Machine-learning estimates, not calculations

{"formula": "antiferrodistortive SrTiO3", "case": "vanadium interstitial defect adjacent to an In substitutional on Sr", "xc": "ML-estimated hybrid DFT (HSE06)", "association energy for (In_Sr–vanadium_i)^- from In_Sr^0 + vanadium_i^0 + e⁻ (positive means attraction) [eV]": 0.62}
{"formula": "α-Al2O3", "sg": "R-3c, no. 167", "case": "Al-site vacancy adjacent to a Fe substitutional on Al (V_Al–Fe_Al)", "xc": "ML-predicted hybrid DFT (HSE06)", "association energy for neutral pair from neutral constituents (positive means attraction) [eV]": 1.02}